Estimates for ideal, clean interfaces

1. Fm-3m MgSe(100) on Fm-3m NaH(100): ML-estimated r²SCAN+rVV10 interfacial work of separation 0.37 J/m²
2. CrO<sub>2</sub> (101) on ZnSiO<sub>3</sub> (100): ML-estimated r²SCAN+rVV10 (remark: this method failed a lab check: work of separation) interfacial work of separation 1.51 J/m²